monoclinic Tm3Rh2Ga4 [#12] / ML-r²SCAN / C_abs/V of a small sphere in water (400–700 nm): 18 μm²/μm³
cubic Ca2ScSbO6 [#225] / ML-r²SCAN / phonon free energy at 100 K: 61 meV/atom